1. Co(0001) on RuB2(110) (ruthenium diboride structure): ML-r2SCAN+rVV10 (remark: this method failed a lab check) work of interfacial separation per unit area 4.26 J/m²
2. BaZnAs2N2O12 [P-1]: ML-HSE06, on the structure from r2SCAN HSE06 electronic dielectric constant 2.81
3. cubic Ir (100) on stannite-type Cu₂CdSnTe₄ (101): ML-r2SCAN+rVV10 with HSE06 band edges (remark: this method failed a lab check) electron Schottky barrier 0.23 eV
4. rhombohedral SrIn₂ZrN₄ [R-3m], evaluated at temperature T = 300 K: ML-r2SCAN lattice thermal conductivity κl in the absence of isotopic disorder 9.2 W/(m K)
5. Gd2MoO5 [C2/m]: ML-r2SCAN0 clamped-ion dielectric permittivity ε(∞) 4.64
6. tetragonal ZrH₂ (101) grown on cubic Si (100): ML-r2SCAN+rVV10 (remark: this method failed a lab check) interface separation energy 2.13 J/m²
7. monoclinic RbGaCr₂O₈ [C2/m], chromium-site arsenic (As_Cr): ML-HSE06 (remark: further charges may be stable) (0/−) acceptor level above the valence band 1.41 eV
8. trigonal RbCu₂PSe₄ [P3₁21]: ML-PBEsol estimated Eg 0.77 eV
9. orthorhombic Pt₂RhS₄ [Cmm2]: ML-r2SCAN+D4 heat of formation -0.44 eV atom⁻¹
10. W alloyed with Tl (T = 600 K): ML-r2SCAN intergranular segregation free energy -1.89 eV
11. cubic LaPdGe [P2₁3], neutral palladium vacancy (V_Pd), Pd-rich conditions: ML-r2SCAN defect formation energy 1.87 eV
12. monoclinic GeSeS₃ (112) [Pc], from the bulk band edges: ML-r2SCAN+rVV10 ionization potential (IP) 5.94 eV
13. tetragonal BiNiSbO₆ [P4₂nm]: ML-HSE06 clamped-ion dielectric permittivity ε(∞) 5.05
14. tetragonal PdGa₂Se₄ [P4₂/mnm], native selenium interstitial (Seᵢ), Δμ at the growth limit of lowest defect ΔHf: ML-r2SCAN+rVV10 with HSE06 band edges (remark: further charges may be stable) midgap formation energy 1.44 eV
15. cubic cadmium sulfide (100) [Fm-3m]: ML-r2SCAN ionization potential (IP) 5.47 eV
16. Ga₀.₅₆₂₅In₀.₄₃₇₅As/Ga₀.₆₂₅In₀.₃₇₅As heterostructure, (110) orientation, at the in-plane lattice constant of InAs: ML-HSE06 + spin-orbit coupling (remark: this method failed a lab check) electron barrier from In₀.₄₃₇₅Ga₀.₅₆₂₅As into In₀.₃₇₅Ga₀.₆₂₅As -0.01 eV
17. orthorhombic TlF (100) covered by cubic LiCl (100): ML-r2SCAN+rVV10 with HSE06 band edges hole barrier from LiCl into TlF -1.64 eV
18. Cu2NiSn [Pmn21], (100) surface: an ML model of the study of adsorption in HSE06+D4 (starting from r2SCAN's structures) ΔE_ads of N (HSE06-D4) 0.68 eV
19. Sn(100) on Y2O3(110) (bixbyite structure): ML-r2SCAN+rVV10 with HSE06 band edges electron Schottky barrier 2.09 eV
20. tetragonal Ru₂ZnSi₂ [P4/mbm]: ML-r2SCAN (remark: without LO-TO splitting) highest phonon wavenumber at q = 0 (without LO–TO splitting) 436 cm^-1
21. glassy Sn-doped In₂O₃ (22 cation % Sn): ML-r2SCAN (remark: a learned potential made the glass) static relative permittivity εr 16.0
22. CaBiTaO6 [Cmcm]: ML-HSE06 clamped-ion dielectric permittivity ε(∞) 4.37
23. orthorhombic BaPd (010) grown on tetragonal CrO₂ (110): ML-r2SCAN+rVV10 (remark: this method failed a lab check) interface separation energy 2.44 J/m²
24. tetragonal Mg₂Mn₆GaIr₃ [P4/mmm]: ML-r2SCAN (remark: without LO-TO splitting) highest phonon wavenumber at q = 0 (without LO–TO splitting) 301 cm^-1
25. tetragonal Ba₄Zn₃Bi₈ [P-4m2]: ML-r2SCAN+rVV10 shear elastic modulus 19.7 GPa
26. tetragonal YIrGe₃ [I4mm]: ML-PBEsol + spin-orbit coupling ρ(300 K) 34.2 μΩ·cm
27. Mg (0001) bonded to KCl (110): ML-r2SCAN+rVV10 with HSE06 band edges electron Schottky barrier 2.11 eV
28. Sr4As2Se [Fd-3m], As and Se on each other's sites, charge: 0: ML-r2SCAN+rVV10 close anti-site pair energy 0.55 eV
29. glassy Sb–Se–S (14 at.% Sb, 38 at.% Se and 48 at.% S): ML-HSE06 (remark: a learned potential made the glass) estimated band gap Eg excluding band-tail states 2.03 eV
30. monoclinic Pt₄Ag₂Si₇ [C2/m]: ML-r2SCAN plasma frequency 3.55 eV
31. Fe(110) on ZrN(001) (rock salt structure): ML-r2SCAN+rVV10 (remark: this method failed a lab check) work of interfacial separation per unit area 3.04 J/m²
32. TaB on Si(001), with segregated C: ML-r2SCAN with HSE06 band edges (remark: this method failed a lab check) electron Schottky barrier 0.50 eV